Surrogate-model predictions

| compound | space group | case | method | migration barrier [eV] |
|---|---|---|---|---|
| 3C-SiC | #216 | diffusion of the Sr_Si-v_Si complex, 2- charge state | estimated HSE06 hybrid DFT | 4.32 |